Estimates, from a fitted model

# ML-estimated band-gap energy [eV]; ML-estimated heat conductivity [W/(m K)]; ML-estimated Debye characteristic temperature [kelvins]
K2Hg3(SnO4)2 = 2.7, 1.65, 220
HgAgSnCuS4 = 1.0, 1.07, 210
K3BiBr6 = 2.8, 0.424, 130
Nb0.92Sb0.08O0.89N = 2.0, 5.6, 550
PNO3 = 5.3, 3.55, 310
K0.5Rb0.5H3Se2O6 = 4.7, 1.03, 250
Ru0.57Lu0.43SeI (space group Pnma) = 1.0, 1.49, 150
CeSm3S6Br = 1.8, 0.88, 270